Surrogate-model predictions for possibly hypothetical materials (not first-principles results).

[ML-HSE06+SOC] interface of Si0.8125Ge0.1875 with Hg0.3125Zn0.6875S0.0625Se0.9375, coherently strained to (110)-oriented Si0.96875Sn0.03125 (remark: this method failed a lab check): valence band discontinuity ΔEv (positive if higher in Si0.8125Ge0.1875) = 0.25 eV